crystal & symmetry & theory & cohesive energy [eV/atom] \\
\hline
Sc$_{4}$Sb$_{7}$Ge$_{6}$ & Im$\bar{3}$m, no. 229 & ML-DFT-r2SCAN & 3.66 \\